Machine-learning estimates, not calculations

With ML-r2SCAN+rVV10, we obtain for Sr(001) on LiAlO2(100) (remark: this method failed a lab check: a work of adhesion's change between two substrates) a W_sep of 0.4 J m-2.

Calculations on orthorhombic TiGe2(111) on a β-Mo2N(100) substrate with ML-r2SCAN+rVV10 yield a W_sep of 2.7 J m-2.